orthorhombic NiMoO$_{4}$ (Pnc2, orthorhombic) / ML-r²SCAN+U / heat of formation: -1.7 eV atom⁻¹
orthorhombic Ti$_{4}$Cr$_{2}$PtC$_{5}$ (Immm, orthorhombic) / ML-r²SCAN / heat of formation: -0.6 eV atom⁻¹
SmP3Cu2 (P63/mmc, #194) / ML-GGA-PBEsol / heat of formation: -0.6 eV atom⁻¹
triclinic TeO(NO$_{3}$)$_{2}$ (P1, triclinic) / ML-r²SCAN+rVV10 / heat of formation: -0.6 eV atom⁻¹
K2AgAu2 (P4/nbm) / ML-r²SCAN+rVV10 / heat of formation: -0.2 eV atom⁻¹
monoclinic ordered Ca$_{5}$Sb$_{1.5}$As$_{1.5}$ (Pm, monoclinic) / ML-r²SCAN / heat of formation: -1.2 eV atom⁻¹
orthorhombic La$_{2}$BiTaO$_{7}$ (C222$_{1}$, orthorhombic) / ML-r²SCAN / heat of formation: -3.1 eV atom⁻¹
orthorhombic K$_{2}$Sb$_{4}$O$_{11}$ (Pmma, orthorhombic) / ML-r²SCAN / heat of formation: -1.7 eV atom⁻¹